| formula | functional | remark | wetting angle θ [degrees] |
|---|---|---|---|
| Mg(0001) on Y2SiO5(−111) (X2 oxyorthosilicate structure) | ML-r2SCAN+rVV10 | this method failed a lab check | 72 |